Estimates for ideal, clean interfaces

According to surrogate r2SCAN+rVV10, the NbB(010)/Au(110) interface has an ideal work of separation of 3.9 J/m2.
At the surrogate r2SCAN+rVV10 level, the In(110)/AgAlTe₂(101) interface (remark: this method failed a lab check: work of separation) shows an ideal work of separation of 0.6 J/m2.
According to surrogate r2SCAN+rVV10, the YMg(110)/ScPtSb(110) interface (remark: this method failed a lab check: work of separation) has an ideal work of separation of 2.2 J/m2.
According to surrogate r2SCAN+rVV10, the MoB(001)/PdSi(111) interface has an ideal work of separation of 3.2 J/m2.
At the surrogate r2SCAN+rVV10 level, Fm-3m Au(110) on Fm-3m YP(100) shows an ideal work of separation of 1.6 J/m2.
According to surrogate r2SCAN+rVV10, the MoC(10-11)/Cu₃AsS₄(010) interface (remark: this method failed a lab check: work of separation) has an ideal work of separation of 2.9 J/m2.
At the surrogate r2SCAN+rVV10 level, P4/mmm PdHg(110) on I4/mmm WSi2(101) shows an ideal work of separation of 2.5 J/m2.
At the surrogate r2SCAN+rVV10 level, the tetragonal HfO₂(100)/GeF₂(101) interface shows an ideal work of separation of 1.5 J/m2.
According to surrogate r2SCAN+rVV10, an Y(0001) coating on Ti-ended Ti₃AlC₂(0001) (remark: this method has passed no lab check, and failed one on pairs that react) has an ideal work of separation of 3 J/m2.
At the surrogate r2SCAN+rVV10 level, the NdCd(100)/NbRu(101) interface shows an ideal work of separation of 3 J/m2.
According to surrogate r2SCAN+rVV10, the Sn(101)/VH₂(111) interface has an ideal work of separation of 1.2 J/m2.
At the surrogate r2SCAN+rVV10 level, Fm-3m LaH2(111) on Fm-3m PbTe(111) (remark: this method failed a lab check: work of separation) shows an ideal work of separation of 1.2 J/m2.
At the surrogate r2SCAN+rVV10 level, the LaH₂(111)/Ti₃SiC₂(0001) interface shows an ideal work of separation of 2.6 J/m2.
At the surrogate r2SCAN+rVV10 level, the CuAlSe₂(101)/MnO₂(110) interface shows an ideal work of separation of 1.5 J/m2.
At the surrogate r2SCAN+rVV10 level, the FePt(101)/PtS₂(0001) interface (remark: this method failed a lab check: work of separation) shows an ideal work of separation of 1.5 J/m2.
According to surrogate r2SCAN+rVV10, the LiTl(110)/NbGe₂(10-10) interface has an ideal work of separation of 1.7 J/m2.